Properties predicted by machine learning for real and hypothetical materials (not simulated directly):

We ran ML-DFT-r2SCAN on monoclinic Ti12Zn2As5Pd (P2_1/m) and found that its estimated VBM–CBM gap is 0.00 eV. We ran ML-r²SCAN+U on tetragonal NbMo2O6 (P4_2nm) and found that its formation energy from the elements is -2.37 eV per atom.